Machine-learning estimates, not calculations

{"formula": "3C-SiC", "case": "As_Si-N_C pair", "xc": "surrogate HSE06", "binding energy (positive if they attract) (between neutral defects) [eV]": 0.39}
{"formula": "monoclinic HfO2", "case": "complex of an interstitial K atom and Re substituting for Hf at nearest-neighbour separation", "xc": "ML-estimated HSE06", "energy gain upon Re_Hf(-1) + K_i(+1) → Re_Hf–K_i(0) [eV]": 0.59}